Formula, Symmetry, Theory, Permittivity at 633 nm (ε1)
YGe3, "R-3m, #166", ML-r2SCAN, -13.9
Ba2Cu4AlSi, "P-3m1, #164", ML-r2SCAN, -5.7
Ti6Rh5Cu, Immm, ML-r2SCAN, -1.2
Pt2Ge2Zn, "I4/mmm, #139", ML-r2SCAN, -1.5
ZrRhPtGa, I-4m2, ML-r2SCAN, 11.7
BaV5Ga2CoCu7, "P4/mmm, #123", ML-r2SCAN, -0.6
TiFeCoRh, "Pmmm, #47", ML-r2SCAN, 11.9
Ni9RhPt2, P4/mmm, ML-r2SCAN, -15.3